| Formula | Theory | Remark | Hole barrier from the first layer into the second [eV] |
|---|---|---|---|
| PbSnO3/SrTi0.25Zr0.75O3 heterojunction, coherently strained to (001)-oriented Sr0.5Pb0.5SnO3 | an ML model of a dielectric-dependent hybrid with spin–orbit coupling | this method failed a lab check | 0.82 |
| β-Ga1.25Al0.75O3/β-Al1.25In0.5Ga0.25O3 heterojunction, coherently strained to (−201)-oriented β-Al0.5In0.5GaO3 | an ML model of a dielectric-dependent hybrid with spin–orbit coupling | this method failed a lab check | -0.03 |